BaTiO3/Ag0.5K0.5TaO3 heterojunction, pseudomorphic on Sr0.5Ca0.5HfO3(001) / an ML model of a dielectric-dependent hybrid+SOC (remark: this method failed a lab check) / conduction band step from BaTiO3 to K0.5Ag0.5TaO3 0.31 eV
β-Al0.25In0.5Ga1.25O3/β-Ga1.75In0.25O3 heterojunction, pseudomorphic on β-Ga2O3(−201) / an ML model of a dielectric-dependent hybrid+SOC (remark: this method failed a lab check) / conduction band step from β-Al0.25In0.5Ga1.25O3 to β-In0.25Ga1.75O3 0.00 eV
YScO3/AgNbO3 on PbHfO3(001) / an ML model of a dielectric-dependent hybrid+SOC (remark: this method failed a lab check) / conduction band step from YScO3 to AgNbO3 -3.23 eV
Ca0.5Pb0.5Zr0.5Sn0.5O3/Pb0.5Sr0.5SnO3 heterojunction, pseudomorphic on LaSc0.5In0.5O3(001) / an ML model of a dielectric-dependent hybrid+SOC (remark: this method failed a lab check) / conduction band step from Ca0.5Pb0.5Zr0.5Sn0.5O3 to Sr0.5Pb0.5SnO3 -1.62 eV
Y0.5Bi0.5Al0.25In0.75O3/SrHfO3 on SrTiO3(001) / an ML model of a dielectric-dependent hybrid+SOC (remark: this method failed a lab check) / conduction band step from Y0.5Bi0.5Al0.25In0.75O3 to SrHfO3 0.91 eV
SrTi0.75Sn0.25O3/SrTi0.5Sn0.5O3 heterojunction, pseudomorphic on Sr0.5Pb0.5TiO3(001) / an ML model of a dielectric-dependent hybrid+SOC (remark: this method failed a lab check) / conduction band step from SrSn0.25Ti0.75O3 to SrSn0.5Ti0.5O3 1.16 eV
KSbO3/NaSbO3 on SrTiO3(001) / an ML model of a dielectric-dependent hybrid+SOC (remark: this method failed a lab check) / conduction band step from KSbO3 to NaSbO3 1.52 eV
NaSbO3/La0.5Y0.5ScO3 on KTa0.25Nb0.75O3(001) / an ML model of a dielectric-dependent hybrid+SOC (remark: this method failed a lab check) / conduction band step from NaSbO3 to La0.5Y0.5ScO3 3.95 eV
β-Al0.5In0.5GaO3/β-Al1.25In0.5Ga0.25O3 on β-Al1.5In0.25Ga0.25O3(010) / an ML model of a dielectric-dependent hybrid+SOC (remark: this method failed a lab check) / conduction band step from β-Al0.5In0.5GaO3 to β-Al1.25In0.5Ga0.25O3 0.54 eV
LaIn0.75Al0.25O3/NaSbO3 heterojunction, pseudomorphic on CaHfO3(001) / an ML model of a dielectric-dependent hybrid+SOC (remark: this method failed a lab check) / conduction band step from LaAl0.25In0.75O3 to NaSbO3 -3.23 eV
PbSnO3/CaHf0.5Sn0.5O3 on PrScO3(001) / an ML model of a dielectric-dependent hybrid+SOC (remark: this method failed a lab check) / conduction band step from PbSnO3 to CaHf0.5Sn0.5O3 2.43 eV
AgNbO3/BaZrO3 on BaTi0.5Ge0.5O3(001) / an ML model of a dielectric-dependent hybrid+SOC (remark: this method failed a lab check) / conduction band step from AgNbO3 to BaZrO3 1.93 eV
BaGe0.5Ti0.5O3/LaAlO3 heterojunction, pseudomorphic on NdGaO3(001) / an ML model of a dielectric-dependent hybrid+SOC (remark: this method failed a lab check) / conduction band step from BaTi0.5Ge0.5O3 to LaAlO3 0.94 eV
LaScO3/Ba0.5Pb0.5Zr0.75Hf0.25O3 heterojunction, pseudomorphic on LaInO3(001) / an ML model of a dielectric-dependent hybrid+SOC (remark: this method failed a lab check) / conduction band step from LaScO3 to Ba0.5Pb0.5Zr0.75Hf0.25O3 -1.43 eV
Y0.5La0.5GaO3/SrSn0.75Hf0.25O3 heterojunction, pseudomorphic on SrTiO3(001) / an ML model of a dielectric-dependent hybrid+SOC (remark: this method failed a lab check) / conduction band step from La0.5Y0.5GaO3 to SrHf0.25Sn0.75O3 -0.79 eV
SrSnO3/YScO3 heterojunction, pseudomorphic on GdScO3(001) / an ML model of a dielectric-dependent hybrid+SOC (remark: this method failed a lab check) / conduction band step from SrSnO3 to YScO3 3.01 eV
β-AlGa0.75In0.25O3/β-AlGaO3 heterojunction, pseudomorphic on β-Al1.25Ga0.75O3(−201) / an ML model of a dielectric-dependent hybrid+SOC (remark: this method failed a lab check) / conduction band step from β-AlIn0.25Ga0.75O3 to β-AlGaO3 0.30 eV
CaHfO3/YIn0.5Sc0.5O3 heterojunction, pseudomorphic on SrSn0.25Ti0.75O3(001) / an ML model of a dielectric-dependent hybrid+SOC (remark: this method failed a lab check) / conduction band step from CaHfO3 to YSc0.5In0.5O3 0.23 eV
SrTi0.5Zr0.5O3/SrHf0.5Zr0.5O3 heterojunction, pseudomorphic on BaSnO3(001) / an ML model of a dielectric-dependent hybrid+SOC (remark: this method failed a lab check) / conduction band step from SrZr0.5Ti0.5O3 to SrZr0.5Hf0.5O3 1.31 eV
β-Al0.25In0.25Ga1.5O3/β-AlGaO3 heterojunction, pseudomorphic on β-Al0.5Ga1.5O3(010) / an ML model of a dielectric-dependent hybrid+SOC (remark: this method failed a lab check) / conduction band step from β-Al0.25In0.25Ga1.5O3 to β-AlGaO3 1.16 eV
NaTaO3/NaSb0.5Ta0.5O3 heterojunction, pseudomorphic on SrTiO3(001) / an ML model of a dielectric-dependent hybrid+SOC (remark: this method failed a lab check) / conduction band step from NaTaO3 to NaTa0.5Sb0.5O3 0.56 eV
Sr0.5Ba0.5TiO3/NaSb0.5Ta0.5O3 heterojunction, pseudomorphic on K0.5Na0.5TaO3(001) / an ML model of a dielectric-dependent hybrid+SOC (remark: this method failed a lab check) / conduction band step from Ba0.5Sr0.5TiO3 to NaTa0.5Sb0.5O3 0.88 eV
BiScO3/Bi0.5La0.5AlO3 heterojunction, pseudomorphic on SrTiO3(001) / an ML model of a dielectric-dependent hybrid+SOC (remark: this method failed a lab check) / conduction band step from BiScO3 to La0.5Bi0.5AlO3 -0.04 eV
KTaO3/NaNbO3 heterojunction, pseudomorphic on La0.5Bi0.5In0.5Y0.5O3(001) / an ML model of a dielectric-dependent hybrid+SOC (remark: this method failed a lab check) / conduction band step from KTaO3 to NaNbO3 -0.49 eV